Surrogate-model predictions

| Crystal | Method | Remark | Result |
|---|---|---|---|
| YGe3(010) [Cmcm]/W(111) [Im-3m] interface | surrogate r2SCAN+rVV10 | - | work per unit area to separate the interface into two free surfaces 4.23 J/m² |
| Be(0001) on YPO4(100) (zircon structure) | surrogate r2SCAN+rVV10 | this method failed a lab check: a work of adhesion's change between two substrates | reversible work per unit area to separate the interface into two free surfaces 0.74 J/m² |